Properties predicted by machine learning for materials that may not exist (not simulated directly):

| crystal | space group | theory | energy of formation [eV per atom] |
|---|---|---|---|
| CuPbOSe | R3m | ML-r2SCAN | -0.62 |
| Y4AgZnAl2 intermetallic | R-3m | ML-r2SCAN | -0.41 |